Estimates, from a fitted model

# ML-estimated band gap [eV]; ML-estimated melting point [K]
Ga0.82Fe1.18O3: 2.14 1700
Ir2 O7 V2: 0.67 1800
Al1 Li5 O7 Y2: 6.25 1700
C6ClCu2H6N9: 2.98 470
Cs3 O13 Sb1 W3: 3.43 1200
Rh1 Sn1 Ta1: 1.37 1900
Sm0.3La2.7Ag0.82SnS7: 2.32 1500
LiRhZnSe3: 1.03 1200
K3 P1 Se11 Ta2: 1.67 950
Ca2.8F0.2Ti2Si3O12: 2.53 1900
Al5 Cd4 Cs1 Te12: 2.24 1100
As2 Hf1 O8 Sr1 (C2/m): 4.94 1600
Bi3 Na3 O11 V2: 2.68 1100
Ba0.95Pd0.05C0.94 (Fm-3m): 1.37 1300
Y0.85La0.15VO4: 3.61 2000
Nb2Cu2O7: 2.49 1600